| Crystal | Space group | Functional | Remark | Result |
|---|---|---|---|---|
| Sb(0001) on top of MgO(100) | - | ML-r2SCAN+rVV10 with HSE06 band edges | this method failed a lab check | EF − Ev at the interface 2.28 eV |
| La₂AuGa₃ | Pmm2, no. 25 | ML-r²SCAN | - | elastic tensor component C44 36.2 GPa |
| BiScO₄ | P-42₁m, no. 113 | ML-r2SCAN shifted to the HSE06 gap | - | photon energy at which the direct absorption coefficient reaches 10 μm⁻¹ 3.13 eV |
| MoIrPd | Imm2 | ML-r²SCAN | - | elastic tensor component C44 159.9 GPa |
| WC₁₄I₆Br₃₄O₅ | P-1, no. 2 | ML-r2SCAN+rVV10 | - | energy separation between the two lowest conduction bands 0.19 eV |
| C₁₄H₁₅ClINO₂ | P-1, no. 2 | ML-r2SCAN+rVV10 | - | estimated minimum direct band gap with spin-orbit coupling 3.21 eV |
| Zr2CoPt4Ga3 | P-4m2 | ML-r²SCAN | - | imaginary part of the interband dielectric function at 0.75 eV 45.3 |
| Ta₂W₁₅In₂Sb | I-4m2, no. 119 | ML-r²SCAN | - | estimated band-gap energy (incl. SOC) 0.00 eV |